Q: What does ML-r2SCAN+rVV10 give for Bi$_{2}$Cd$_{2}$YSr$_{3}$ (P4/mmm, #123)?
A: The Drude plasma energy ħΩ_p is 2.87 eV.

Q: What does ML-r2SCAN with HSE06 band edges give for ScB$_{12}$ in contact with 6H-SiC(0001) (remark: this method failed a lab check)?
A: The E$_{c}$ − E$_{F}$ at the interface is 0.81 eV.

Q: What does ML-r2SCAN+rVV10 give for MgO$_{2}$F$_{3}$(110) (P2/m, #10) (from the bulk band edges)?
A: The IP is 8.08 eV.

Q: What does ML-r2SCAN+rVV10 give for amorphous Si79N16Zr5 at 2.216 g/cm³ (remark: a learned potential made the glass)?
A: The modulus of elasticity in tension is 115 GPa.

Q: What does ML-DD-RSH-CAM with spin-orbit coupling give for La$_{3}$AsS$_{3}$ (R3c, #161)?
A: The estimated VBM–CBM gap is 1.48 eV.

Q: What does an ML model of a dielectric-dependent hybrid with spin–orbit coupling give for the junction between LaAlO$_{3}$ and NaNbO$_{3}$, (001) orientation, at the in-plane lattice constant of Ba$_{0.5}$Pb$_{0.5}$TiO$_{3}$ (remark: this method failed a lab check)?
A: The conduction-band offset (NaNbO$_{3}$ minus LaAlO$_{3}$) is -2.06 eV.

Task: estimate the ML-r²SCAN result for amorphous hafnium niobium oxide (Hf$_{0.58}$Nb$_{0.42}$O$_{2.21}$) (remark: a learned potential made the glass).
Answer: static relative permittivity ε$_{r}$ 20.2

Task: estimate the ML-r2SCAN+rVV10 result for amorphous aluminum barium boron oxide (Al$_{0.48}$Ba$_{0.38}$B$_{0.14}$O$_{1.31}$) (remark: a learned potential made the glass).
Answer: modulus of elasticity in tension 58 GPa

Q: What does ML-r2SCAN+U give for Na2CaMn2O6 (R-3)?
A: The electron effective mass m* is 3.8 mₑ.

Q: What does ML-r²SCAN give for a neutral C-site vacancy (V$_{C}$) in Pd$_{5}$CaC$_{3}$ (P$\bar{1}$, #2) (C-rich regime)?
A: The ΔE$_{f}$ is 0.48 eV.

Q: What does ML-r2SCAN with HSE06 band edges give for H on O's site in BaSn(PO4)2 (C2/m) (in the growth that favours it most) (remark: further charges may be stable)?
A: The E$_{form}$ (E$_{F}$ at midgap) is 1.10 eV.

Q: What does ML-r²SCAN give for Al3Ir on amorphous ZrO2 (remark: a learned potential made the glass; this method failed a lab check)?
A: The gate electrode EWF is 3.65 eV.

Task: estimate the ML-r²SCAN result for V$_{2}$GdK$_{3}$O$_{8}$(10$\bar{1}$) (P2$_{1}$/m, #11) (from the bulk band edges).
Answer: IP 5.74 eV

Task: estimate the ML-r2SCAN+rVV10 result for amorphous tantalum hafnium zirconium oxide (Ta$_{0.54}$Hf$_{0.33}$Zr$_{0.13}$O$_{2.27}$) (remark: a learned potential made the glass).
Answer: mass per unit volume 7.99 g/cc

Q: What does ML-r2SCAN+rVV10 give for SiGe(110) with an YN(100) overlayer (remark: this method failed a lab check)?
A: The work of separation is 1.19 J/m².

Task: estimate the ML-r2SCAN+rVV10 result for bilayer InOI (remark: this method failed a lab check).
Answer: work of separation 0.227 J/m²

Task: estimate the ML-r²SCAN result for GaPt$_{6}$(001) (C2/c, #15).
Answer: surface energy γ 1.65 J/m²

Q: What does ML-r2SCAN+rVV10 give for a-Nb$_{25.5}$Y$_{6.3}$Al$_{1.3}$O$_{50.1}$N$_{16.7}$ (remark: a learned potential made the glass)?
A: The modulus of elasticity in tension is 112 GPa.

Q: What does ML-r2SCAN+rVV10 give for a-Si-Ge-Se (32 at.% Ge and 30 at.% Se, balance Si) (remark: a learned potential made the glass)?
A: The modulus of elasticity in tension is 58 GPa.

Q: What does ML-r²SCAN give for Cu at infinite dilution in Mo?
A: The heat of solution with respect to the pure elemental solute is 1.12 eV.

Task: estimate the ML-r²SCAN result for Pd at infinite dilution in Ru (P6$_{3}$/mmc, #194).
Answer: heat of solution with respect to the pure elemental solute 0.72 eV

Task: estimate the ML-r²SCAN result for amorphous tellurium lanthanum zirconium oxide (Te$_{0.54}$La$_{0.24}$Zr$_{0.22}$O$_{1.88}$) (remark: a learned potential made the glass).
Answer: static relative permittivity ε$_{r}$ 18.5

Q: What does ML-r2SCAN+rVV10 give for Bi$_{9}$Ta$_{5}$Se$_{2}$S$_{15}$ (I4/mmm, #139)?
A: The shear modulus is 20.5 GPa.

Q: What does ML-r2SCAN+rVV10 with HSE06 band edges give for a Cl substitutional on O (Cl$_{O}$) in V$_{2}$O$_{5}$ (Pmmn, #59) (remark: further charges may be stable)?
A: The (+/0) charge transition level above the VBM is 2.56 eV.